Machine-learning estimates, not calculations

Fm$\bar{3}$m Al(100)/R$\bar{3}$m KBiS$_2$(10$\bar{1}$4) interface by ML-predicted r²SCAN+rVV10 (remark: this method failed a lab check: work of separation) => interfacial work of separation 0.67 J m-2
Fm$\bar{3}$m Co$_2$MnSi(110)/P4mm BaTiO$_3$(110) interface by ML-predicted r²SCAN+rVV10 (remark: this method failed a lab check: work of separation) => interfacial work of separation 1.36 J m-2
Fd-3m TiW(100) [bcc (100)] on I-4 Ni3P(100) by ML-predicted r²SCAN+rVV10 => interfacial work of separation 5.12 J m-2
Pm$\bar{3}$m TiRe(110)/I4$_1$/a CaZnF$_4$(001) interface by ML-predicted r²SCAN+rVV10 (remark: this method failed a lab check: work of separation) => interfacial work of separation 1.49 J m-2
Ni(111) on YOF(0001) (rhombohedral oxyfluoride structure) by ML-predicted r²SCAN+rVV10 (remark: this method failed a lab check: a work of adhesion's change between two substrates) => interfacial work of separation 0.59 J m-2
Pm$\bar{3}$m LaCd(111)/P$\bar{3}$m1 MgO$_2$H$_2$(0001) interface by ML-predicted r²SCAN+rVV10 (remark: this method failed a lab check: work of separation) => interfacial work of separation 0.98 J m-2
Fm-3m Cu(111) on Pm-3m KHgF3(100) by ML-predicted r²SCAN+rVV10 (remark: this method failed a lab check: work of separation) => interfacial work of separation 2.22 J m-2
P6$_3$/mcm Zr$_5$Si$_3$(0001)/Pnma NiGe(101) interface by ML-predicted r²SCAN+rVV10 => interfacial work of separation 3.86 J m-2
Ni(001) bonded to ScB$_2$(10$\bar{1}$1) by ML-predicted r²SCAN+rVV10 (remark: this method has passed no lab check, and failed one on pairs that react) => interfacial work of separation 4.22 J m-2
P6$_3$/mmc ZrNi$_3$(0001)/P$\bar{6}$2m TaN(10$\bar{1}$0) interface by ML-predicted r²SCAN+rVV10 => interfacial work of separation 3.96 J m-2
Pm$\bar{3}$m NdZn(100)/F$\bar{4}$3m BeTe(110) interface by ML-predicted r²SCAN+rVV10 (remark: this method failed a lab check: work of separation) => interfacial work of separation 1.35 J m-2
Pnma CoB(110)/Fm$\bar{3}$m TbTe(100) interface by ML-predicted r²SCAN+rVV10 => interfacial work of separation 2.14 J m-2
I4/mcm Hf2Si(211) on P6/mmm YSi2(11-20) by ML-predicted r²SCAN+rVV10 => interfacial work of separation 2.62 J m-2
Fd$\bar{3}$m TiW(110) [bcc (110)]/P6$_3$/mmc MoTe$_2$(0001) interface by ML-predicted r²SCAN+rVV10 (remark: this method failed a lab check: work of separation) => interfacial work of separation 1.47 J m-2
F$\bar{4}$3m GaAs(110)/P$\bar{3}$m1 MgI$_2$(0001) interface by ML-predicted r²SCAN+rVV10 => interfacial work of separation 0.18 J m-2
I4/mmm NbPd$_3$(101)/P6$_3$/mmc Tl(10$\bar{1}$1) interface by ML-predicted r²SCAN+rVV10 => interfacial work of separation 2.4 J m-2